Machine-learning estimates, not calculations

## V6C5(0001) on CoSn(0001)
ML-predicted r²SCAN+rVV10 results
work of separation: 5.26 J/m²

## Fd-3m NdPt2(100) on F-43m VFeSb(110)
ML-predicted r²SCAN+rVV10 results
remark: this method failed a lab check: work of separation
work of separation: 2.93 J/m²

## Ba2OTe(001) on ZnO2H2(101)
ML-predicted r²SCAN+rVV10 results
work of separation: 0.48 J/m²

## P6/mmm TaB2(10-11) on P63/mmc Zr(10-11)
ML-predicted r²SCAN+rVV10 results
work of separation: 4.18 J/m²

## Pt2Si(112) on cubic CuI(100)
ML-predicted r²SCAN+rVV10 results
remark: this method failed a lab check: work of separation
work of separation: 1.02 J/m²

## Pd3Sn(111) on TiGe2(010)
ML-predicted r²SCAN+rVV10 results
work of separation: 2.74 J/m²

## P63/mmc C(0001) on P6/mmm ThNi2(0001)
ML-predicted r²SCAN+rVV10 results
work of separation: 0.68 J/m²

## HfB2(11-20) on triclinic HfZrO4(101) [baddeleyite (-101)]
ML-predicted r²SCAN+rVV10 results
remark: this method failed a lab check: work of separation
work of separation: 3 J/m²

## As(0001) on Ca2PI(0001)
ML-predicted r²SCAN+rVV10 results
remark: this method failed a lab check: work of separation
work of separation: 0.18 J/m²

## SrS2(112) on FeSe2(101)
ML-predicted r²SCAN+rVV10 results
work of separation: 0.68 J/m²

## TiB(001) on CaAg(001)
ML-predicted r²SCAN+rVV10 results
work of separation: 2.32 J/m²

## Pm-3m YPt3(100) on Cmcm InBr(010)
ML-predicted r²SCAN+rVV10 results
remark: this method failed a lab check: work of separation
work of separation: 1.76 J/m²

## PtTe(0001) on Sr2PdO3(001)
ML-predicted r²SCAN+rVV10 results
remark: this method failed a lab check: work of separation
work of separation: 0.57 J/m²

## rock-salt NbN(100) on Bi4Se3(0001)
ML-predicted r²SCAN+rVV10 results
work of separation: 0.83 J/m²

## P4/nmm SrHCl(001) on Pnnm FeAs2(101)
ML-predicted r²SCAN+rVV10 results
work of separation: 0.45 J/m²

## SiC(100) (F-43m) on cubic ZrO2(111)
ML-predicted r²SCAN+rVV10 results
work of separation: 3.04 J/m²

## F-43m AlSb(110) on P42/ncm AuBr(001)
ML-predicted r²SCAN+rVV10 results
work of separation: 0.37 J/m²

## VTc(100) on TaB2(10-11)
ML-predicted r²SCAN+rVV10 results
work of separation: 4.96 J/m²

## Pm-3m KZnF3(100) on P-3m1 SrMg2Sb2(0001)
ML-predicted r²SCAN+rVV10 results
work of separation: 1.22 J/m²

## Co2FeAl(111) on BaZnO2(10-10)
ML-predicted r²SCAN+rVV10 results
remark: this method failed a lab check: work of separation
work of separation: 2.05 J/m²

## Hf3Ge2(110) on Cu6Sn5(100)
ML-predicted r²SCAN+rVV10 results
work of separation: 2.91 J/m²

## Na(110) on top of rutile-type SnO2(100)
ML-predicted r²SCAN+rVV10 results
remark: this method failed a lab check: a work of adhesion's change between two substrates
work of separation: 1.56 J/m²

## Y(0001) on top of rock salt-type TaC(110)
ML-predicted r²SCAN+rVV10 results
remark: this method has passed no lab check, and failed one on pairs that react
work of separation: 4.65 J/m²

## TiSi2(010) (Fddd) on CaBr2(110)
ML-predicted r²SCAN+rVV10 results
remark: this method failed a lab check: work of separation
work of separation: 0.48 J/m²

## P42/mnm ZnF2(100) on Pnma Sb2S3(100)
ML-predicted r²SCAN+rVV10 results
work of separation: 0.32 J/m²

## RuAl(100) on Rb2CaH4(001)
ML-predicted r²SCAN+rVV10 results
remark: this method failed a lab check: work of separation
work of separation: 1.33 J/m²

## Pbcn Mo2C(101) on P63/mmc Mg(10-11)
ML-predicted r²SCAN+rVV10 results
work of separation: 2.88 J/m²

## TmMg(100) on Gd2Ti2O7(100)
ML-predicted r²SCAN+rVV10 results
remark: this method failed a lab check: work of separation
work of separation: 2.53 J/m²

## Co2MnGa(100) on Cu3TaSe4(100)
ML-predicted r²SCAN+rVV10 results
remark: this method failed a lab check: work of separation
work of separation: 1.74 J/m²

## YScO3(001) on ScF3(110)
ML-predicted r²SCAN+rVV10 results
work of separation: 2.4 J/m²

## TaAs(101) on BaAg5(10-10)
ML-predicted r²SCAN+rVV10 results
work of separation: 2.02 J/m²

## HoMg(110) on cubic ZrO2(110)
ML-predicted r²SCAN+rVV10 results
remark: this method failed a lab check: work of separation
work of separation: 2.34 J/m²